Estimates for ideal, clean interfaces

Compound; Functional; W_sep [J m-2]
cubic HoTe(100)/cubic YB12(100) interface; estimated r2SCAN+rVV10; 1.74
Pmmn Cu3Sn(001) on P63/mmc Nb4AlC3(0001); estimated r2SCAN+rVV10; 3.47